Surrogate-model predictions

With ML-estimated r²SCAN+rVV10, we obtain for LaBi(100)/Zr₃GeO₈(001) (remark: this method failed a lab check: work of separation) an interfacial work of separation of 1.33 J m⁻².
Calculations on Ru₅Si₃(100)/t-ZrO₂(001) with ML-estimated r²SCAN+rVV10 (remark: this method failed a lab check: work of separation) yield an interfacial work of separation of 1.62 J m⁻².
Calculations on Bi₂O₂S(110)/tetragonal BaTiO₃(100) with ML-estimated r²SCAN+rVV10 yield an interfacial work of separation of 1.05 J m⁻².
Calculations on CoAl(110)/Li-terminated LiAlO₂(101) with ML-estimated r²SCAN+rVV10 (remark: this method failed a lab check: a work of adhesion's change between two substrates) yield an interfacial work of separation of 0.87 J m⁻².
With ML-estimated r²SCAN+rVV10, we obtain for ThTe(111)/PrMg(110) an interfacial work of separation of 1.55 J m⁻².
Calculations on Cu(111)/Pt(100) with ML-estimated r²SCAN+rVV10 yield an interfacial work of separation of 4.15 J m⁻².
Calculations on Hf₃Al₃C₅(0001)/TbZn(111) with ML-estimated r²SCAN+rVV10 yield an interfacial work of separation of 2.67 J m⁻².
Calculations on NbB₂(10-11)/MgB₂(10-10) with ML-estimated r²SCAN+rVV10 yield an interfacial work of separation of 3.32 J m⁻².
Calculations on Ti₃B₄(001)/NiB(010) with ML-estimated r²SCAN+rVV10 yield an interfacial work of separation of 3.41 J m⁻².
With ML-estimated r²SCAN+rVV10, we obtain for Pd₃B(001)/Pb₂O₃(100) (remark: this method failed a lab check: work of separation) an interfacial work of separation of 1.42 J m⁻².
Calculations on W₅Si₃(100)/IrF₃(10-11) with ML-estimated r²SCAN+rVV10 (remark: this method failed a lab check: work of separation) yield an interfacial work of separation of 3.34 J m⁻².
With ML-estimated r²SCAN+rVV10, we obtain for K₂Te(110)/MgGeAs₂(110) an interfacial work of separation of 0.49 J m⁻².
With ML-estimated r²SCAN+rVV10, we obtain for hexagonal C(0001)/TaGe₂(0001) an interfacial work of separation of 0.71 J m⁻².
Calculations on Rh(111)/OsB₂(210) with ML-estimated r²SCAN+rVV10 (remark: this method has passed no lab check, and failed one on pairs that react) yield an interfacial work of separation of 4.15 J m⁻².
Calculations on Fm-3m Au(100) on P63/mcm Zr5Al3C(10-11) with ML-estimated r²SCAN+rVV10 yield an interfacial work of separation of 3.5 J m⁻².
Calculations on NbIr₃(111)/CoPt(001) with ML-estimated r²SCAN+rVV10 yield an interfacial work of separation of 4.88 J m⁻².